Values estimated by a neural network for possibly hypothetical materials (not first-principles results):

Task: estimate the ML-r2SCAN+rVV10 result for Cs2TaSBr5 in I4mm.
Answer: distance to the next valence band 0.00 eV

Task: estimate the ML-r2SCAN+rVV10 result for Li3TeAsF6 in #221.
Answer: distance to the next valence band 1.25 eV

Q: What does ML-r2SCAN meta-GGA give for HgZrF6 in #225?
A: The distance to the next valence band is 0.00 eV.

Task: estimate the ML-r2SCAN meta-GGA result for Zr3Se4S2O24 in #146.
Answer: distance to the next valence band 0.00 eV